Note: every value here is a machine-learned estimate of the named method's result; none was calculated or measured. Some random noise has been added.

Density functional theory with ML-r2SCAN puts the best-site segregation energy (interface minus semiconductor interior) for a single Be atom replacing Si at the VPt/SiGe(110) interface (remark: an idealized interface) at -1.3 eV.
Estimated trapping energy (energy released when the neutral cluster binds one more neutral interstitial) for a single Mn interstitial bound to a cluster of four As substituted next to a vacancy in Ge (ML-HSE06): 3.1 eV.
ML-HSE06 | the Si_Ga substitutional defect adjacent to Hf substituting for Zn in InGaZnO4 (P2/m) (remark: all defects neutral) | binding energy | 0.2 eV
The short answer is that the ML-r2SCAN+rVV10 relaxed work of separation (cost per unit area of detaching the film, with the impurity on the more favourable face) for the Pt(111)-on-corundum-type Al2O3(0001) interface carrying 8.9 atoms of F per square nanometre (remark: this method failed a lab check: a work of adhesion's change between two substrates) is 2.1 J/m2.
Using ML-HSE06, we find that the defect-defect binding energy for one Al atom in place of a host Si atom paired with one Zn atom in an interstitial position at nearest-neighbour distance in SiGe, ordered as zinc blende (the real alloy is random) (remark: all defects neutral) is 1.3 eV.
System: the Mo interstitial at the buried interface of YNi-covered Ge(110) (remark: an idealized interface); functional: ML-r2SCAN; segregation energy (final minus initial energy as the dopant leaves the semiconductor interior for the best interface site): -3.02 eV.
Density functional theory with ML-r2SCAN+rVV10 puts the relaxed separation energy per unit area for V-ended V2AlC(0001) (211 MAX structure) covered first with 10.7 N atoms per square nanometre and then with Pb(111) (remark: this method has passed no lab check, and failed one on pairs that react) at 0.99 J/m².
For the Mn interstitial with an extra Li atom between lattice sites as its nearest neighbour in zinc-blende GaAs (remark: all defects neutral), the pairwise binding energy at the ML-HSE06 level of theory is about 0.6 eV.
Result for an interstitial S atom at an interface site in the ScAs (rock salt)/Ge(111) stack (remark: an idealized interface), ML-r2SCAN level, interface segregation energy (lowest-energy interface site minus semiconductor bulk site): -1.96 eV.
ML-HSE06 | Pd on a host lattice site directly beside substitutional Pd on the Si site in silicon (remark: all defects neutral) | pair binding energy | 0.54 eV
For the F_i defect at an interface site in the V/Si(110) stack (remark: an idealized interface), the ML-r2SCAN interfacial segregation energy is -1.1 eV.
Checked the ML-r2SCAN segregation energy (dopant energy at the best interface site minus that inside the semiconductor) for a single Pd interstitial at the buried interface of amorphous HfSiO4-covered Si(001) (remark: an idealized interface; a learned potential made the glass) and got about 0.0 eV.
For one Mn atom in an interstitial position added to a monovacancy with three Mg substituted in its first shell in germanium, we find the ML-HSE06 trap binding energy (last interstitial only, all species neutral, positive if trapped) to be 2.0 eV.
We consider the nearest-neighbour configuration of Cr substituting for In and interstitial O in In2O3 (Ia-3), for which the ML-HSE06 binding energy (cost of moving the two defects far apart, all species neutral) is about 1.3 eV.
Turning to a single Ru interstitial at the interface that Ge(111) forms with ScIr2 (remark: an idealized interface), the ML-r2SCAN bulk-to-interface transfer energy (dopant energy at the best interface site minus that in the semiconductor) amounts to -2.5 eV.
For reference, the ML-r2SCAN relaxed work of separation for rhombohedral MoB2-type MoB2(10-14) coated with Pd(111), with 0.25 ML of Zr at the boundary (remark: not checked against measurements) is 2.85 J/m².
Estimated solute segregation energy (energy with the dopant at its preferred interface site less that with it in the semiconductor) for the Ta_i defect located at the SiGe(110)/Pd boundary (remark: an idealized interface) (ML-r2SCAN): -3.3 eV.
